Rough figures, taken from calculations and perturbed at random

We ran approximate HSE06 on the nearest-neighbour configuration of one Sn atom in place of a host Si atom and B at a site normally held by Si in α-quartz SiO2 (remark: the host may rearrange around B_Si–Sn_Si(+1)) and found that its +1/0 ionization level above the VBM is 0.51 eV.